ML estimates for known or invented materials:

We ran ML-r2SCAN+rVV10 on glassy (GeO2)0.82(TeO2)0.18 (remark: a learned potential made the glass) and found that its formation energy is -1.60 eV/atom.

We ran ML-r2SCAN+rVV10 on glassy In51Ga10S39 (remark: a learned potential made the glass) and found that its formation energy is -0.44 eV/atom.